Estimates, from a fitted model

Columns: ML-estimated enthalpy of formation [eV/atom]; ML-estimated volume per atom [Å³/atom]
AlRh7 is -0.25, 13.7
Y₃Cu is -0.16, 28
Cs₂BeH₄ is -0.35, 21
HfCoPd₂ is -0.63, 14.9
Ca₀.₆₂Y₀.₀₉F₂.₃₈ is -3.22, 13.9
SrTaF₇ (P2₁/m) is -3.74, 13.4
Ni₃Pb₂ is -0.03, 16.2
KN (I4₁/acd) is -0.13, 22
Fe₂Ga is -0.13, 12.5
Na₄AuCl₇ is -1.48, 24
Ca₂Y is -0.01, 39
IHg₂ is -0.19, 33
YOs₃ is -0.12, 16.9
SiCuH6 (R-3m) is 0.19, 9.8
Cl₂H₈O₄Zn is -1.13, 11.0
ScGa₁₂ is -0.20, 18.0
Si₂N is -0.45, 13.9
Cu₃W is 0.19, 12.8
CsF₂ is -2.02, 23
CeSm₄Mn₂S₁₂ is -1.87, 21
Tl3Fe5Se12 (Ia-3d) is -0.36, 24
CoCl₃ is -0.87, 21
Au₃Hf is -0.53, 17.6
Ag₃WN₃ is 0.17, 15.0